Estimates for ideal, clean interfaces

[ML-estimated r²SCAN+rVV10] LaBi(100)/RbTmS2(0001) interface (remark: this method failed a lab check: work of separation): work of separation = 0.23 J m-2
[ML-estimated r²SCAN+rVV10] Mo3B2(201)/BaAg5(10-10) interface: work of separation = 2.4 J m-2